Machine-learning estimates, not calculations

crystal; functional; remark; ideal work of separation [J m-2]
pentatitanium trisilicide (10-10)/lanthanum monosulfide (100); ML-estimated r²SCAN+rVV10; -; 2.29
P63mc PbI2(0001) on P-3m1 AgScSe2(10-12); ML-estimated r²SCAN+rVV10; -; 0.25
HfIr3(110)/thallium hexachloroplatinate (110); ML-estimated r²SCAN+rVV10; this method failed a lab check: work of separation; 1.87
PrMg2(111)/tungsten carbide (10-11); ML-estimated r²SCAN+rVV10; -; 3.09
R-3m Ba2PCl(10-14) on Pnma Ca2Si(100); ML-estimated r²SCAN+rVV10; -; 1
zirconium trisulfide (001)/chromia(01-12); ML-estimated r²SCAN+rVV10; -; 0.42
P-3m1 TiTe2(0001) on C2/c GdNbO4(110); ML-estimated r²SCAN+rVV10; this method failed a lab check: work of separation; 0.36
chrome carbide (001)/MgAs4(100); ML-estimated r²SCAN+rVV10; this method failed a lab check: work of separation; 2.52
cobalt disilicide (111)/zirconium nitride (100); ML-estimated r²SCAN+rVV10; -; 2.34
ruthenium aluminide (110) deposited on tantalum disilicide (11−21); ML-estimated r²SCAN+rVV10; this method has passed no lab check, and failed one on pairs that react; 4.02
yttrium tetraboride (100)/PdCoO2(01-15); ML-estimated r²SCAN+rVV10; -; 3.26
YGa2(0001)/molybdenum mononitride (11-20); ML-estimated r²SCAN+rVV10; -; 3.14
P63/mcm Y5Si3(10-10) on I-4 Ni3P(110); ML-estimated r²SCAN+rVV10; -; 3.06
indium(110)/scandium disilicate (010); ML-estimated r²SCAN+rVV10; this method failed a lab check: work of separation; 0.69
rhenium(0001) deposited on C54-type titanium disilicide (111); ML-estimated r²SCAN+rVV10; this method has passed no lab check, and failed one on pairs that react; 3.91
gallium arsenide (110)/Ca3SiO(001); ML-estimated r²SCAN+rVV10; -; 1.18